Machine-learning estimates, not calculations

| Compound | Method | Remark | W_sep [J m-2] |
|---|---|---|---|
| Zr (10-11)/Sc3InN (110) stack | ML-estimated r2SCAN+rVV10 | - | 2.6 |
| LaPd3 (111)/BaSnO3 (110) stack | ML-estimated r2SCAN+rVV10 | this method failed a lab check: work of separation | 1.7 |
| Pnma YAlO3(110) on F-43m BN(111)A | ML-estimated r2SCAN+rVV10 | - | 2.7 |
| YRh2 (111)/Ti3AlC2 (0001) stack | ML-estimated r2SCAN+rVV10 | - | 3.8 |
| film of La (111) on ilmenite-structured MgTiO3 (0001) | ML-estimated r2SCAN+rVV10 | this method failed a lab check: a work of adhesion's change between two substrates | 1.4 |
| P6/mmm Li3N(11-20) on Cmc21 Ge2ON2(110) | ML-estimated r2SCAN+rVV10 | - | 2.8 |
| TiB (101)/NbIr (110) stack | ML-estimated r2SCAN+rVV10 | - | 4.9 |
| film of Zr (0001) on scheelite-structured LiYF4 (101) | ML-estimated r2SCAN+rVV10 | this method failed a lab check: a work of adhesion's change between two substrates | 0.9 |
| InTe (111)/NbAu2 (11-20) stack | ML-estimated r2SCAN+rVV10 | - | 1.8 |
| RuO2 (110)/YCuS2 (100) stack | ML-estimated r2SCAN+rVV10 | this method failed a lab check: work of separation | 2 |
| PbS (100)/SrTiO3 (110) stack | ML-estimated r2SCAN+rVV10 | - | 0.7 |
| TbTe (100)/Cu2ZnSiTe4 (001) stack | ML-estimated r2SCAN+rVV10 | this method failed a lab check: work of separation | 0.9 |
| CuZn(110) on LiYF4(101) (scheelite structure) | ML-estimated r2SCAN+rVV10 | this method failed a lab check: a work of adhesion's change between two substrates | 0.4 |
| CaTi2O4 (001)/SnS (100) stack | ML-estimated r2SCAN+rVV10 | this method failed a lab check: work of separation | 1 |
| Cd (0001)/BaMg2As2 (10-11) stack | ML-estimated r2SCAN+rVV10 | this method failed a lab check: work of separation | 0.7 |
| bcc W (100)/TaP (001) stack | ML-estimated r2SCAN+rVV10 | - | 5 |
| TaIrTe4 (001)/Bi2Ru2O7 (111) stack | ML-estimated r2SCAN+rVV10 | - | 0.7 |
| Si2N2O (100)/NiF2 (101) stack | ML-estimated r2SCAN+rVV10 | - | 2.7 |
| Hf (0001)/PbZrO3 (001) stack | ML-estimated r2SCAN+rVV10 | this method failed a lab check: work of separation | 2.2 |
| Pm-3m FeCo(110) on Fm-3m Co2MnSi(111) | ML-estimated r2SCAN+rVV10 | - | 4.4 |
| Im-3 IrAs3(110) on F-43m TiCoSb(110) | ML-estimated r2SCAN+rVV10 | - | 2.8 |
| YB12 (111)/La2O2Se (0001) stack | ML-estimated r2SCAN+rVV10 | this method failed a lab check: work of separation | 1.6 |
| BaAgP (10-10)/LiI (100) stack | ML-estimated r2SCAN+rVV10 | - | 0.4 |
| InTe (111)/KLaO2 (0001) stack | ML-estimated r2SCAN+rVV10 | this method failed a lab check: work of separation | 0.4 |
| Pm-3m NbRh3(100) on R-3m RbLuS2(10-11) | ML-estimated r2SCAN+rVV10 | this method failed a lab check: work of separation | 1.3 |
| CuSe2 (010)/K3Sb (10-11) stack | ML-estimated r2SCAN+rVV10 | this method failed a lab check: work of separation | 0.7 |
| Ta2C (0001)/GaF3 (01-12) stack | ML-estimated r2SCAN+rVV10 | this method failed a lab check: work of separation | 2 |
| WB2 (0001)/InAs (111)A stack | ML-estimated r2SCAN+rVV10 | this method failed a lab check: work of separation | 2.9 |
| TiN (100)/LiH (100) stack | ML-estimated r2SCAN+rVV10 | this method failed a lab check: work of separation | 0.5 |
| R3m NiS(10-11) on P-6m2 MoP(0001) | ML-estimated r2SCAN+rVV10 | - | 3.7 |
| Pm-3n Mo3Ga(110) on Pnma ScAlO3(100) | ML-estimated r2SCAN+rVV10 | this method failed a lab check: work of separation | 2.3 |
| Pnma Ni3B(001) on C2/m Zn2V2O7(111) | ML-estimated r2SCAN+rVV10 | this method failed a lab check: work of separation | 1.8 |